To the reader: each result here is what a machine-learned model estimates the named functional would give, not a calculation or measurement. Some random noise has been added.

Estimated bulk-to-interface segregation energy for an interstitial Cl atom where Mo3Ga meets Si(110) (remark: an idealized interface) (ML-estimated DFT (r2SCAN)): about -3.39 eV.
The entry for the Al_i defect at the TaB2/SiGe(110) interface (remark: an idealized interface) records the ML-estimated DFT (r2SCAN) interface segregation energy as about -2.8 eV.
In ML-estimated DFT (r2SCAN), the segregation energy (negative when the best interface site is more stable than a site inside the semiconductor) associated with Zn at a site normally held by Ge at the NiSi/Ge(100) interface (remark: an idealized interface) is about -0.76 eV.
For the segregation energy (dopant energy at the best interface site minus that inside the semiconductor) for the As-on-Si substitution in the interfacial region of Pb (fcc)/Si(110) (remark: an idealized interface), the ML-estimated DFT (r2SCAN) value is -1.3 eV.
In the case of interstitial Cu at an interface site in the HfGe2/Si(100) stack (remark: an idealized interface), the interfacial segregation energy from ML-estimated DFT (r2SCAN) is -1.30 eV.
For a system consisting of the a-AlO1.29N0.14/Si(100) heterointerface hosting one Au atom in an interstitial position (remark: an idealized interface; a learned potential made the glass), the ML-estimated DFT (r2SCAN) dopant segregation energy (best interface site relative to the semiconductor interior, negative if the interface is preferred) is about -0.95 eV.
